Estimated by a model fitted to DFT

When Li3Sb(100) (Fm-3m) deposited on SrS(100) (Fm-3m) is calculated with estimated r²SCAN+rVV10, the work of separation W_sep is 0.8 J/m^2.
We ran estimated r²SCAN+rVV10 on P-3m1 SrZn2As2(10-11) on Pm-3m Mg3NF3(100) and found that its work of separation W_sep is 0.7 J/m^2.
When BiI3(01-12) (R-3) deposited on GeTe(111) (Fm-3m) is calculated with estimated r²SCAN+rVV10, the work of separation W_sep is 0.4 J/m^2.
We ran estimated r²SCAN+rVV10 on Mg(0001) (P63/mmc) deposited on RbDyS2(0001) (R-3m) (remark: this method failed a lab check: work of separation) and found that its work of separation W_sep is 0.2 J/m^2.
When Cu2MgSiSe4(010) (Pmn21) deposited on Ca4As2O(101) (I4/mmm) is calculated with estimated r²SCAN+rVV10, the work of separation W_sep is 0.9 J/m^2.
We ran estimated r²SCAN+rVV10 on ZrW2(110) (Fd-3m) deposited on Pt(111) (Fm-3m) and found that its work of separation W_sep is 6.2 J/m^2.
When HoTl(111) (Pm-3m) deposited on Pt2Si3(0001) (P63/mmc) is calculated with estimated r²SCAN+rVV10, the work of separation W_sep is 2.8 J/m^2.
We ran estimated r²SCAN+rVV10 on BiVO4(110) (C2/c) deposited on CaWO4(101) (I41/a) and found that its work of separation W_sep is 1.4 J/m^2.
We ran estimated r²SCAN+rVV10 on GeTe(111) (Fm-3m) deposited on Ga2O3(0001) (R-3c) and found that its work of separation W_sep is 0.9 J/m^2.
We ran estimated r²SCAN+rVV10 on Sm(0001) (P63/mmc) deposited on V5Si3(110) (I4/mcm) and found that its work of separation W_sep is 3.3 J/m^2.
When NbRu(110) (P4/mmm) deposited on K2PdCl4(111) (P4/mmm) is calculated with estimated r²SCAN+rVV10 (remark: this method failed a lab check: work of separation), the work of separation W_sep is 1.9 J/m^2.
When Ag2F(01-11) (P-3m1) deposited on ZnCl2(100) (Pna21) is calculated with estimated r²SCAN+rVV10 (remark: this method failed a lab check: work of separation), the work of separation W_sep is 0.8 J/m^2.
When Ca(111) on ZrO2(−111) (baddeleyite structure) is calculated with estimated r²SCAN+rVV10 (remark: this method failed a lab check: a work of adhesion's change between two substrates), the work of separation W_sep is 1.3 J/m^2.
We ran estimated r²SCAN+rVV10 on R3m NiS(11-20) on P-421c Pd4S(110) and found that its work of separation W_sep is 2.3 J/m^2.
When Cu2SnTe3(101) (Imm2) deposited on NbB(010) (Cmcm) is calculated with estimated r²SCAN+rVV10, the work of separation W_sep is 2.9 J/m^2.
When LiGa(100) (Fd-3m) deposited on CaO(100) (Fm-3m) is calculated with estimated r²SCAN+rVV10 (remark: this method failed a lab check: work of separation), the work of separation W_sep is 0.8 J/m^2.
When Li(110) (Im-3m) deposited on LaNbO4(110) (C2/c) is calculated with estimated r²SCAN+rVV10 (remark: this method failed a lab check: work of separation), the work of separation W_sep is 1.2 J/m^2.
When Hf5Te4(110) (I4/m) deposited on SmRh(100) (Pm-3m) is calculated with estimated r²SCAN+rVV10, the work of separation W_sep is 2.4 J/m^2.
We ran estimated r²SCAN+rVV10 on Ag3Sn(001) (Pmmn) deposited on LaCu2(0001) (P6/mmm) and found that its work of separation W_sep is 2 J/m^2.
When KAs(001) (P212121) deposited on MoTe2(0001) (P63/mmc) is calculated with estimated r²SCAN+rVV10, the work of separation W_sep is 0.4 J/m^2.
When BaI2(100) (Pnma) deposited on BaSe3(001) (P-421m) is calculated with estimated r²SCAN+rVV10, the work of separation W_sep is 0.6 J/m^2.
When TbNiSb(100) (F-43m) deposited on PbTe(100) (Fm-3m) is calculated with estimated r²SCAN+rVV10, the work of separation W_sep is 1.3 J/m^2.
We ran estimated r²SCAN+rVV10 on I-42d CuPN2(100) on P-3m1 CaI2(0001) and found that its work of separation W_sep is 0.4 J/m^2.
We ran estimated r²SCAN+rVV10 on TiSb2(110) (I4/mcm) deposited on FeNi3(111) (Pm-3m) and found that its work of separation W_sep is 3 J/m^2.